# Neural-network predictions for real and hypothetical materials

formula, theory, remark, result
"In0.875Al0.125As–Hg0.25Mg0.75S0.875Te0.125 heterointerface, coherently strained to (001)-oriented InP", ML-HSE06 + SOC, this method failed a lab check, conduction band offset E_c(Hg0.25Mg0.75S0.875Te0.125) − E_c(In0.875Al0.125As) 0.4 eV
non-crystalline Al26.1Zn17.4O56.5, ML-DFT-r2SCAN, a learned potential made the glass, static k value 10